Machine-learning estimates, not calculations

cubic osmium monosilicide (100) covered by cubic thorium(100) | estimated r²SCAN+rVV10 (remark: this method failed a lab check: work of separation) | interfacial work of separation: 4.06 J m-2
P63/mmc LaSeF(0001) on Pnma BaCu2Se2(101) | estimated r²SCAN+rVV10 | interfacial work of separation: 1.11 J m-2
P63/mmc TlInS2(0001) on Fd-3m Si(111) | estimated r²SCAN+rVV10 | interfacial work of separation: 0.79 J m-2
bismuth(0001) in contact with tungsten disilicide (001) | estimated r²SCAN+rVV10 (remark: this method has passed no lab check, and failed one on pairs that react) | interfacial work of separation: 1.03 J m-2
tetragonal yttrium disilicide (103) covered by monoclinic cobalt monogermanide (001) | estimated r²SCAN+rVV10 | interfacial work of separation: 3.18 J m-2
lanthanum(111) in contact with magnesium carbonate (10−14) | estimated r²SCAN+rVV10 (remark: this method failed a lab check: a work of adhesion's change between two substrates) | interfacial work of separation: 0.63 J m-2
rhombohedral diyttrium carbide (0001) covered by tetragonal NbIr(100) | estimated r²SCAN+rVV10 | interfacial work of separation: 3.73 J m-2
hexagonal PtSn(10-10) covered by cubic chromium(111) | estimated r²SCAN+rVV10 | interfacial work of separation: 3.23 J m-2
trigonal magnesium iodide (0001) covered by cubic gold(100) | estimated r²SCAN+rVV10 (remark: this method failed a lab check: work of separation) | interfacial work of separation: 0.36 J m-2
hexagonal Y5Ge3(10-10) covered by rhombohedral diyttrium carbide (10-14) | estimated r²SCAN+rVV10 | interfacial work of separation: 1.67 J m-2
Fm-3m Cu(110) on P21/m Ta2Se3(10-1) | estimated r²SCAN+rVV10 | interfacial work of separation: 1.27 J m-2
cubic Ir3Ge7(110) covered by hexagonal strontium(0001) | estimated r²SCAN+rVV10 | interfacial work of separation: 2.22 J m-2
cubic HoTl(100) covered by cubic NdHg(100) | estimated r²SCAN+rVV10 | interfacial work of separation: 3.05 J m-2
CuPd(110) in contact with ruthenium dioxide (110) | estimated r²SCAN+rVV10 (remark: this method has passed no lab check, and failed one on pairs that react) | interfacial work of separation: 1.79 J m-2
orthorhombic SrCaGe(001) covered by rhombohedral tellurium trioxide (01-12) | estimated r²SCAN+rVV10 | interfacial work of separation: 4.24 J m-2
I41/amd Mo2N(101) on Pnnm CaCl2(110) | estimated r²SCAN+rVV10 (remark: this method failed a lab check: work of separation) | interfacial work of separation: 0.92 J m-2
palladium(111) in contact with pentamolybdenum trisilicide (101) | estimated r²SCAN+rVV10 (remark: this method has passed no lab check, and failed one on pairs that react) | interfacial work of separation: 4.51 J m-2
cubic barium fluoride (110) covered by rhombohedral neodymium aluminate (10-14) | estimated r²SCAN+rVV10 | interfacial work of separation: 0.89 J m-2
tetragonal CaZnF4(001) covered by cubic hafnium oxide (110) | estimated r²SCAN+rVV10 | interfacial work of separation: 1.37 J m-2
cubic yttrium sesquicarbide (100) covered by cubic YbIn(100) | estimated r²SCAN+rVV10 | interfacial work of separation: 2.35 J m-2
Fm-3m NaBr(110) on I41/a BaWO4(001) | estimated r²SCAN+rVV10 | interfacial work of separation: 0.41 J m-2
hexagonal thulium(10-10) covered by hexagonal iron monostannide (0001) | estimated r²SCAN+rVV10 | interfacial work of separation: 3.02 J m-2
tetragonal titanium aluminide (001) covered by orthorhombic platinum silicide (100) | estimated r²SCAN+rVV10 | interfacial work of separation: 4.39 J m-2
orthorhombic ditungsten carbide (101) covered by orthorhombic copper germanium telluride (101) | estimated r²SCAN+rVV10 | interfacial work of separation: 3.13 J m-2